Calculated results with some random noise added

{"formula": "Al2O3", "sg": "C2/m", "case": "Br migration by the interstitial mechanism, θ-phase, charge +1", "xc": "approximate r²SCAN", "ΔEm ([0 1 0] direction) [eV]": 0.6}